Approximate values from a learned model (not calculations)

Q: What does ML-hybrid DFT (HSE06) give for BaIrCl6 (No. 15)?
A: The estimated band gap E_g is 1.08 eV.

Task: estimate the ML-DD-RSH-CAM result for O replacing F (O_{F}) in YF3 (No. 176) (remark: further charges may be stable).
Answer: donor level (+/0) above E_v 4.08 eV

Q: What does ML-r2SCAN+rVV10 give for the AuAl2(111)–single-layer Bi2Te3 interface?
A: The work of separation without relaxation is 0.73 J/m2.

Task: estimate the ML model of a learned potential result for Te0.34Ge0.33S0.33 glass.
Answer: ρ_mass 4.15 g/cm³